The room-temperature ML-estimated Young's modulus for Ti0.5Ru0.5O2 [P42/mnm] is approximately 253 GPa.
BrGeLaN exhibits an ML-estimated Young modulus of 55 GPa.
The ML-estimated elastic modulus E shown by As6Be2Sm3 is 110 GPa.
Input parameters for TiGaNi2Sn2: ML-estimated Young's modulus = 160 gigapascals